# Approximate values from a learned model (not first-principles results)

| Formula | Symmetry | Theory | Remark | Estimated band gap [eV] |
|---|---|---|---|---|
| hexagonal K2Am3O6 | P63/mmc | ML-hybrid DFT (HSE06) | - | 0.00 |
| orthorhombic CsZr3AgI8 | Cmcm | ML-hybrid DFT (HSE06) | - | 0.94 |
| triclinic PdW8O23 | P1 | ML-hybrid DFT (HSE06) | - | 0.94 |
| triclinic Th2TiO6 | P-1 | ML-hybrid DFT (HSE06) | - | 5.06 |
| monoclinic PbLa6HfO12 | C2/m | ML-GW (G₀W₀@r2SCAN) | - | 4.29 |
| tetragonal V2S | P4/nmm | ML-hybrid DFT (HSE06) | - | 0.00 |
| orthorhombic SbN4H8Cl | Pbcn | ML-hybrid DFT (HSE06) | - | 4.75 |
| tetragonal Ca2AlZrO6 | P4/mmm | ML-hybrid DFT (HSE06) | - | 0.00 |
| C2H7BF4N4O | P-1 | ML-hybrid DFT (HSE06) | - | 6.24 |
| orthorhombic NbTcBr | Pmmm | ML-hybrid DFT (HSE06) | - | 0.00 |
| orthorhombic TlGaSCl2 | Pnma | ML-hybrid DFT (HSE06) | - | 3.83 |
| hexagonal Sc5Sb3S | P63/mcm | ML-hybrid DFT (HSE06) | - | 0.00 |
| rhombohedral BaCa(BO3)F | R3m | ML-hybrid DFT (HSE06) | - | 5.73 |
| monoclinic Na2MnCuSe2O10 | P21 | ML-hybrid DFT (HSE06) | - | 2.96 |
| orthorhombic CuNiSe2 | Pmm2 | ML-hybrid DFT (HSE06) | - | 0.00 |
| rhombohedral TiNb(PO4)3 | R3c | ML-hybrid DFT (HSE06) | - | 4.32 |
| C4H3O2N2I | P21 | ML-hybrid DFT (HSE06) | - | 3.68 |
| monoclinic Tl3Ga2Ni2SbSe7 | C2/m | ML-hybrid DFT (HSE06) | - | 1.02 |
| monoclinic LaCdFeO4 | P21/m | ML-hybrid DFT (HSE06) | - | 3.51 |
| tetragonal SrHf2SnGe | P4/nmm | ML-hybrid DFT (HSE06) | - | 0.00 |
| Sr3MnV5Ga15Te12 | P2 | ML-hybrid DFT (HSE06) | - | 0.36 |
| triclinic Ba2DyNbGaPO11 | P-1 | ML-hybrid DFT (HSE06) | 4f levels left out | 4.92 |
| tetragonal Ce4HfO10 | I4/m | ML-hybrid DFT (HSE06) | - | 3.48 |
| trigonal TiAsH17C15N3 | P3m1 | ML-hybrid DFT (HSE06) | - | 2.51 |